{"compound": "Fm-3m PbS(111) covered by Fm-3m BaTe(100)", "method": "ML-r²SCAN+rVV10 with HSE06 band edges", "E_v(BaTe) - E_v(PbS) [eV]": -0.61}
{"compound": "Fd-3m CoCr2O4(100) covered by R-3m KSmS2(10-14)", "method": "ML-r²SCAN+rVV10 with HSE06 band edges", "remark": "4f levels left out", "E_v(KSmS2) - E_v(CoCr2O4) [eV]": 0.27}
{"compound": "Fd-3m MgAl2O4(100) covered by Pmn2_1 Te2SO7(010)", "method": "ML-r²SCAN+rVV10 with HSE06 band edges", "E_v(Te2SO7) - E_v(MgAl2O4) [eV]": -0.33}
{"compound": "Pmc21 AlInN2(110) [wurtzite (10-10)] on P42/nmc ZrO2(100)", "method": "ML-r²SCAN+rVV10 with HSE06 band edges", "E_v(AlInN2) - E_v(ZrO2) [eV]": 1.69}
{"compound": "Pnma YScO3(001) covered by P2_1/m PbTi3O7(100)", "method": "ML-r²SCAN+rVV10 with HSE06 band edges", "E_v(PbTi3O7) - E_v(YScO3) [eV]": 0.20}
{"compound": "F-43m GaP(110) on Fm-3m SrF2(110)", "method": "ML-r²SCAN+rVV10 with HSE06 band edges", "E_v(GaP) - E_v(SrF2) [eV]": 5.55}
{"compound": "F-43m BeTe(110) covered by F-43m InAs(111)A", "method": "ML-r²SCAN+rVV10 with HSE06 band edges", "E_v(InAs) - E_v(BeTe) [eV]": 0.43}
{"compound": "I-43m Li3NbO4(110) covered by I-42m Cu2CdGeSe4(103)", "method": "ML-r²SCAN+rVV10 with HSE06 band edges", "E_v(Cu2CdGeSe4) - E_v(Li3NbO4) [eV]": 2.82}
{"compound": "P-6m2 InSe(0001) covered by Fm-3m PbSe(100)", "method": "ML-r²SCAN+rVV10 with HSE06 band edges", "E_v(PbSe) - E_v(InSe) [eV]": 1.14}
{"compound": "I4/mmm Ca2ZnN2(001) on R-3c NaNO3(10-11)", "method": "ML-r²SCAN+rVV10 with HSE06 band edges", "E_v(Ca2ZnN2) - E_v(NaNO3) [eV]": 4.32}
{"compound": "R-3m YOF(0001) covered by Fd-3m La2Hf2O7(110), fit 2", "method": "ML-r²SCAN+rVV10 with HSE06 band edges", "E_v(La2Hf2O7) - E_v(YOF) [eV]": 0.49}
{"compound": "Cmcm La3TaO7(001) covered by R3m MoS2(0001), fit 2", "method": "ML-r²SCAN+rVV10 with HSE06 band edges", "E_v(MoS2) - E_v(La3TaO7) [eV]": 0.49}